Surrogate-model predictions

GaP(110) (F-43m)/BaMoO4(001) (I41/a) interface / ML-r2SCAN+rVV10 / work of interfacial separation 0.47 J m⁻²